{"compound": "NaCaBi", "space_group": "P4/nmm", "system": "Na-site vacancy", "method": "ML-HSE06", "remark": "further charges may be stable", "transition level above valence band (+1/0) [eV]": 0.01}
{"compound": "C₁₇H₁₄O₃", "space_group": "Cmc2₁", "system": "vanadium substituting for H", "method": "ML-r²SCAN with HSE06 band edges", "remark": "further charges may be stable", "transition level above valence band (+1/0) [eV]": 1.81}
{"compound": "hafnium disulphide (HfS₂)", "space_group": "Fd-3m", "system": "interstitial H", "method": "ML-r²SCAN with HSE06 band edges", "remark": "further charges may be stable", "transition level above valence band (+1/0) [eV]": 1.41}
{"compound": "MgPa₂O₆", "space_group": "Pbcn", "system": "native Pa interstitial", "method": "ML-r²SCAN with HSE06 band edges", "remark": "further charges may be stable", "transition level above valence band (+1/0) [eV]": 4.20}
{"compound": "magnesium orthovanadate (Mg₃V₂O₈)", "space_group": "R-3m", "system": "Mo substituting for vanadium", "method": "ML-r²SCAN with HSE06 band edges", "remark": "further charges may be stable", "transition level above valence band (+1/0) [eV]": 3.98}
{"compound": "GdSc₃O₆", "space_group": "Ia-3", "system": "B substituting for O", "method": "ML-HSE06", "remark": "further charges may be stable", "transition level above valence band (+1/0) [eV]": 3.48}
{"compound": "CsCuZnHfS4", "space_group": "Ama2", "system": "Hf on Cs's site", "method": "ML-HSE06", "remark": "further charges may be stable", "transition level above valence band (+1/0) [eV]": 2.15}
{"compound": "TiCuO₃", "space_group": "P2₁/m", "system": "vanadium substituting for Ti", "method": "ML-r²SCAN+rVV10 with HSE06 band edges", "remark": "further charges may be stable", "transition level above valence band (+1/0) [eV]": 1.79}